cubic Sc6In3Pt9RhAu (110) (Fm-3m)
functional: ML-r2SCAN
WF: 4.10 eV

hexagonal Pb-Mn compound PbMn2 (0001) (P6_3/mmc)
functional: ML-r2SCAN
WF: 4.12 eV